# Values estimated by a neural network

ML-r²SCAN predicts that LaGa2Zn3 (#191) has a longitudinal speed of sound of 4.3 km s⁻¹.
ML-r²SCAN gives Hf3Al3Zn4Co (P4/mmm) a total magnetic moment per atom of 0.00 μB per atom.